Estimated by a model fitted to DFT

We ran ML-estimated r²SCAN+rVV10 on corundum-structured In2O3 (11−20) with a Ca (001) overlayer (remark: this method failed a lab check: a work of adhesion's change between two substrates) and found that its separation work is 2.91 J/m2.
When tetragonal CsN3 (110)/tetragonal Ag2BaGeS4 (110) is calculated with ML-estimated r²SCAN+rVV10, the ideal work of separation (W_sep) is 0.57 J/m2.
We ran ML-estimated r²SCAN+rVV10 on tetragonal SrWO4 (001)/vacancy-ordered double perovskite Cs2ZrCl6 (100) and found that its ideal work of separation (W_sep) is 0.24 J/m2.
When cubic TmMg (110)/cubic Fe (100) is calculated with ML-estimated r²SCAN+rVV10, the ideal work of separation (W_sep) is 3.12 J/m2.
We ran ML-estimated r²SCAN+rVV10 on cubic YPt3 (100)/cubic LaMg (110) and found that its ideal work of separation (W_sep) is 4.07 J/m2.
When hexagonal Hf5Ge3 (0001)/rhombohedral InSe (0001) is calculated with ML-estimated r²SCAN+rVV10 (remark: this method failed a lab check: work of separation), the ideal work of separation (W_sep) is 2.06 J/m2.
We ran ML-estimated r²SCAN+rVV10 on I41/amd ScVO4(110) on R-3m NaRhO2(10-14) and found that its ideal work of separation (W_sep) is 1.06 J/m2.
When monoclinic As2Se3 (010)/β-KBiS2 (10-14) is calculated with ML-estimated r²SCAN+rVV10, the ideal work of separation (W_sep) is 0.35 J/m2.